| Formula | Space group | Theory | Estimated energy band gap [eV] |
|---|---|---|---|
| Ge38H20W4O2 | P-1 | ML-r2SCAN+rVV10 | 0.48 |